Estimates, from a fitted model

Columns: ML-estimated band gap [electronvolts]; ML-estimated formation enthalpy [eV/atom]
KFePtO₆ 1.08, -0.99
LiIn0.92Fe0.08O2 3.23, -1.99
P4̄3n Ba₄SiAs₃.₉₅P₀.₀₅ 1.05, -1.13
AlSe 2.32, -0.98
R3̄ WZnO₃ 1.32, -1.91
Sc₀.₇₄Bi₁.₂₆Ge₂O₇ 3.83, -2.05
Li1.6Na0.4H2SeO5 5.42, -1.45
Pb₀.₄Ca₀.₃Sr₀.₃Mo₀.₄₆W₀.₅₄O₄ 3.62, -2.36
GdSbS₃ 1.47, -1.29
Ga₀.₁In₁.₉Se₃ 1.80, -0.64
CsSn₂SbSe₆ 1.58, -0.56
SmCu₂.₄Tl₀.₆S₃ 1.61, -1.02
Cs4Cd0.49Hg0.51Sb2Cl12 2.89, -1.58
Rb2SiGeS5 3.16, -1.08
C2/c ErSbO₄ 4.37, -2.71
NaGaSe₂ 2.93, -1.02
Sn₀.₈₅In₀.₁₅S 1.25, -0.50
Ba₂NdNb₀.₈Ta₀.₂O₆ 3.88, -3.35
Cmcm MgHf₂O₅ 6.11, -3.67
IrSeF 1.51, -0.84
TiCdSe₃ 0.64, -0.98
DyGaTe3 0.79, -1.01
Ni₀.₆Fe₀.₄S₁.₉ 0.46, -0.47
Fm3̄m Rb₁.₆Cs₀.₄SnCl₆ 4.46, -1.76